Surrogate-model predictions

{"formula": "monoclinic HfO2", "case": "H_i interstitial beside zirconium on the hafnium site", "xc": "ML-HSE06", "complex binding energy, Zr_Hf(0) + H_i(+1) → Zr_Hf–H_i(+1) [eV]": 0.01}
{"formula": "4H-SiC", "sg": "P63mc", "case": "first-neighbour pair formed by Ga on the C sublattice and Cl occupying one C site", "xc": "ML-predicted HSE06", "remark": "shallow levels aren't counted", "ε(-1/-2) − E_V [eV]": 3.14}
{"formula": "corundum (Al2O3)", "case": "fluorine atom occupying an oxygen site paired with a Sn_Al substitution", "xc": "surrogate HSE06", "remark": "shallow levels aren't counted", "position of the 0/-2 level above the VBM [eV]": 7.22}
{"formula": "baddeleyite (ZrO2)", "case": "Cd_Zr-Ta_Zr pair", "xc": "ML-estimated HSE06", "remark": "shallow levels aren't counted", "transition level above valence band (+2/+1) [eV]": 0.28}
{"formula": "bulk 2H-MoS2", "case": "complex of the N-on-S substitution and a single Ga atom replacing Mo at nearest-neighbour separation", "xc": "ML-estimated HSE06", "remark": "shallow levels aren't counted", "transition level above valence band (-1/-2) [eV]": 0.66}
{"formula": "alpha-quartz SiO2", "case": "interstitial H beside Al on the Si site", "xc": "surrogate HSE06", "binding energy (Fermi level at mid-gap) [eV]": 1.68}
{"formula": "monoclinic Ga2O3", "case": "substitutional Li on the Ga site in the first coordination shell of the Cu interstitial", "xc": "ML-predicted HSE06", "binding energy (positive if they attract) (Li_Ga(-2) + Cu_i(+1) → Li_Ga–Cu_i(-1)) [eV]": 1.75}
{"formula": "diamond cubic Si", "sg": "Fd-3m", "case": "platinum atom occupying a silicon site next to an iron atom at an interstitial site", "xc": "ML-predicted HSE06", "complex binding energy with E_F at the conduction band's bottom [eV]": 0.91}